Compound	Space group	Case	Method	Remark	Result
Ba₂CuInS₄	P2₁/c	-	ML-r²SCAN	-	formation enthalpy -1.53 eV per atom
Li₆Br₅Cl	P3m1	-	ML-r2SCAN+rVV10	-	hole effective mass mp* 2.32 m0
FeSbP	P2₁/c	sulfur atom occupying a phosphorus lattice site	ML-r2SCAN with HSE06 band edges	further charges may be stable	(0/−) acceptor level above the valence band 1.04 eV
MgNiGe₃O₈	R3̄m	germanium monovacancy, in the growth that favours it most	ML-r2SCAN with HSE06 band edges	further charges may be stable	formation energy with the Fermi level at midgap 5.68 eV